Estimates, from a fitted model

compound | ML-estimated conductivity effective mass of electrons [m0]
Cd$_{1.15}$In$_{1.53}$B$_{0.17}$Sn$_{0.15}$O$_{4}$ = 0.24
Ba$_{5}$Se$_{3}$S$_{2}$ = 0.46
Ga$_{5}$AgSe$_{8}$ = 0.16
CdSb$_{2}$ = 0.15
Zn3ScGaO6 = 0.34
SiCd$_{2}$ = 0.15
Cs$_{2}$AgPb$_{2}$Br$_{7}$ = 0.59
mercuric phosphide (Hg$_{3}$P$_{2}$) = 0.13
ZnSb$_{2}$ = 0.11
Ba$_{2}$Er$_{2}$SnS$_{7}$ = 0.69
Mg$_{2}$AlGaO$_{5}$ (#194) = 0.37
NaIn$_{5}$Se$_{8}$ = 0.17
HgAl$_{1.94}$In$_{0.06}$O$_{4}$ = 0.38
bismuth selenide chloride (BiSeCl) (#156) = 0.32
Ga$_{3}$AsS$_{3}$ = 0.23
AlGaCo$_{2}$O$_{5}$ = 0.8
Pd$_{1.99}$Cu$_{0.01}$F$_{5}$ (#15) = 2.7
Zn3Ga2As4 = 0.10
Ti$_{0.09}$Cd$_{1.15}$In$_{1.7}$Sn$_{0.06}$O$_{4}$ = 0.23
BCd$_{3}$RbS$_{5}$ = 0.28
Y$_{2}$SI$_{2}$O$_{11}$ = 2.2
Si$_{0.5}$Ge$_{0.5}$C (#186) = 0.43